| crystal | symmetry | case | method | phonon thermal diffusivity [mm²/s] |
|---|---|---|---|---|
| BaLaAgS₃ | Cmcm, no. 63 | T = 300 K | ML-r2SCAN+rVV10 | 1.11 |